# Machine-learning estimates for possibly hypothetical materials (not simulated directly)

ML-r²SCAN run on (010)-oriented MnBi surface (space group Cmcm, orthorhombic) finished: vacuum work function = 4.3 eV
ML-r2SCAN+rVV10 run on Ni (111) coating on MnP-structured NiSi (011) (remark: this method failed a lab check) finished: W_sep = 3.8 J m⁻²
ML-DD-r2SCANH with spin-orbit coupling run on C5H15NO7P2 (space group P-1, triclinic) finished: estimated band-gap energy = 10.2 eV
ML-r2SCAN+rVV10 run on Re (0001) coating on MnP-structured IrSi (011) (remark: this method failed a lab check) finished: W_sep = 4.2 J m⁻²
ML-r²SCAN run on NiBeZn (space group P-62m, hexagonal) finished: formation energy from the elements = -0.2 eV per atom
ML-r²SCAN run on Mo3Pb gate on a-ZrO2, interfacial oxygen 4.5 nm⁻² (remark: a learned potential made the glass) finished: W_sep (unrelaxed) = 2.2 J m⁻²
ML-r2SCAN with HSE06's shift run on glassy Ge0.21Se0.24S0.55 (remark: a learned potential made the glass; this method failed a lab check) finished: estimated band gap energy by the Tauc method = 2.2 eV
ML-r²SCAN run on Sc12TeP2SeS2 (space group P4/m, tetragonal) finished: compression modulus = 86 GPa
ML-r²SCAN run on (101)-oriented Mn2CoAl2Ag2 surface (space group Cmmm, orthorhombic) finished: vacuum work function = 4.3 eV
ML-HSE run on Zn(N3)2 (space group P2_1/c, monoclinic), Co_N (remark: further charges may be stable) finished: (1-/0) level relative to the valence band maximum = 3.0 eV
ML-r2SCAN on a learned potential's paths run on Sc3TaCo3Cu9 (space group Cm, monoclinic), V_Co migration, path: the easiest finished: migration energy = 1.3 eV
ML-r2SCAN with HSE06 band edges run on VNi3/AlGaN2 (0001) Schottky junction (remark: this method failed a lab check) finished: n-type SBH = 1.6 eV